Estimates, from a fitted model

Columns: ML-estimated bandgap [electron volts]; ML-estimated Vickers hardness H_V [GPa]; ML-estimated Debye temperature [K]
K₂H₂C₃Te₀.₂₅S₄.₇₅: 2.96, 0.97, 189
GaAs0.11Sb0.89: 0.64, 4.48, 277
Cd₀.₆Mn₀.₄Se: 2.22, 1.09, 186
Ga1 H1 Se1 (P6̄m2, No. 187): 2.77, 1.75, 212
Sr₁.₈₂Ca₀.₁₈NiWO₆: 3.15, 8.0, 427
Hg1 K1 Sb1 Se3: 1.70, 0.75, 137
Cu₀.₉₈Ca₀.₀₂SiH₂O₄: 3.84, 5.8, 506
Sr5Ge2N6: 2.24, 6.0, 345